Estimated by a model fitted to DFT

According to ML-predicted r²SCAN+rVV10, hexagonal Zr₅Si₃(0001) on a cubic SrF₂(111) substrate (remark: this method failed a lab check: work of separation) has a work of separation per unit area of 0.91 J/m2.
At the ML-predicted r²SCAN+rVV10 level, hexagonal CrSb(0001) on a cubic PbS(110) substrate (remark: this method failed a lab check: work of separation) shows a work of separation per unit area of 1.18 J/m2.
According to ML-predicted r²SCAN+rVV10, hexagonal Zr(0001) on an orthorhombic Nb₂B₃(010) substrate has a work of separation per unit area of 4.19 J/m2.
According to ML-predicted r²SCAN+rVV10, Fddd TiSi2(111) on I4/mmm Pa(101) has a work of separation per unit area of 3.5 J/m2.
At the ML-predicted r²SCAN+rVV10 level, tetragonal Hf₂Si(001) on a D03 Fe₃Al(100) substrate shows a work of separation per unit area of 4.62 J/m2.
At the ML-predicted r²SCAN+rVV10 level, P4/mmm MnIr(110) on Fm-3m Li2S(111) (remark: this method failed a lab check: work of separation) shows a work of separation per unit area of 1.18 J/m2.
At the ML-predicted r²SCAN+rVV10 level, rhombohedral CsGeI₃(112̄0) on a cubic PbSe(110) substrate shows a work of separation per unit area of 0.29 J/m2.
According to ML-predicted r²SCAN+rVV10, Cmcm YSi(111) on P-3m1 Ni2In3(10-10) has a work of separation per unit area of 2.39 J/m2.
At the ML-predicted r²SCAN+rVV10 level, rock-salt MgO(100) on an orthorhombic Ba₂PdF₆(100) substrate shows a work of separation per unit area of 0.91 J/m2.
According to ML-predicted r²SCAN+rVV10, Y(0001) on LaGaO3(010) (orthorhombic perovskite structure) (remark: this method failed a lab check: a work of adhesion's change between two substrates) has an interface separation energy of 3.86 J/m2.
According to ML-predicted r²SCAN+rVV10, hexagonal MgB₂(101̄0) on a rhombohedral SrNiF₆(112̄0) substrate (remark: this method failed a lab check: work of separation) has a work of separation per unit area of 4.14 J/m2.
According to ML-predicted r²SCAN+rVV10, cubic Fe(100) on a rock-salt TbAs(100) substrate has a work of separation per unit area of 2.83 J/m2.